Estimates, from a fitted model

Columns: ML-estimated linear thermal expansion coefficient [10⁻⁶ K⁻¹]; ML-estimated Debye temperature [K]
Ho4W4O11 is 7.7 396
Nb6BGa2 is 8 414
Fe2H2Pd2O7 is 9 428
RbCS3 is 37 173
SrNaBO3 is 16 429
ruthenium silicide (RuSi2) is 7.2 600
BaWO3 is 9 410
erbium hydride (ErH3) is 13 424